Properties predicted by machine learning for possibly hypothetical materials (not calculations):

| compound | space group | functional | surface energy σ [J m-2] |
|---|---|---|---|
| (311̄)-oriented ordered As₂Se₀.₇₅S₂.₂₅ surface | #5 | ML-r2SCAN+rVV10 | 0.26 |
| (100)-oriented Cu₄Rh₃Ag₉ surface | #223 | ML-DFT (r2SCAN) | 1.28 |